Machine-learning estimates, not calculations

- monoclinic ordered Hf0.5Zr0.5O2 [Pc], substitutional La impurity at the Hf site next to an O interstitial (La_Hf–O_i), an ordered alloy: surrogate HSE pairing energy for La_Hf^{0} + O_i^{+2} -> (La_Hf-O_i)^{+2} (energy cost of separating the pair) 0.87 eV
- zinc-blende ZnS [F-43m], substitutional Mg impurity at the Zn site next to a substitutional Na impurity at the Zn site (Mg_Zn–Na_Zn): ML-estimated HSE pairing energy for Mg_Zn^{0} + Na_Zn^{-1} -> (Mg_Zn-Na_Zn)^{-1} (energy cost of separating the pair) 0.01 eV
- 4H-carborundum, substitutional Na impurity at the C site next to a C interstitial (Na_C–C_i): surrogate HSE pairing energy for neutral defects (energy cost of separating the pair) 3.68 eV
- theta-aluminium oxide, substitutional Cl impurity at the O site next to a substitutional La impurity at the Al site (Cl_O–La_Al): ML-HSE pairing energy for n-type limit, EF = Ec (energy cost of separating the pair) 0.84 eV
- baddeleyite-type hafnium dioxide, interstitial Cu atom next to an interstitial vanadium atom: surrogate HSE pairing energy for n-type limit, EF = Ec (energy cost of separating the pair) 0.42 eV
- monoclinic ZrO2 [P21/c], Ta on Zr's site next to Zr on O's site: ML-HSE pairing energy for Ta_Zr^{+1} + Zr_O^{+1} -> (Ta_Zr-Zr_O)^{+2} (energy cost of separating the pair) 0.51 eV
- GaAs (gallium monoarsenide), substitutional Al impurity at the Ga site next to a substitutional Ge impurity at the Ga site (Al_Ga–Ge_Ga): ML-predicted HSE pairing energy for EF = Ev + Eg/2 (energy cost of separating the pair) -0.02 eV
- β-gallia [C2/m], substitutional Si impurity at the O site next to an interstitial Li atom (Si_O–Li_i): estimated HSE pairing energy for Fermi level at the host's own trapped hole's level (energy cost of separating the pair) -1.62 eV
- orthorhombic Si2N2O (disilicon dinitride oxide) [Cmc21], substitutional Na impurity at the Si site next to a substitutional P impurity at the N site (Na_Si–P_N): ML-HSE pairing energy for neutral defects (energy cost of separating the pair) 3.12 eV
- Si (elemental silicon), substitutional Mo next to an interstitial N atom (Mo_Si–N_i): surrogate HSE pairing energy for Mo_Si^{+1} + N_i^{0} -> (Mo_Si-N_i)^{+1} (energy cost of separating the pair) 1.59 eV
- ZnO (zinc monoxide), substitutional Te impurity at the O site next to a substitutional Y impurity at the Zn site (Te_O–Y_Zn): ML-HSE pairing energy for Te_O^{+1} + Y_Zn^{+1} -> (Te_O-Y_Zn)^{+2} (energy cost of separating the pair) -0.21 eV
- α-SnO [P4/nmm], Ag on Sn's site next to Si on Sn's site: ML-HSE pairing energy for Ag_Sn^{0} + Si_Sn^{0} -> (Ag_Sn-Si_Sn)^{0} (energy cost of separating the pair) 0.32 eV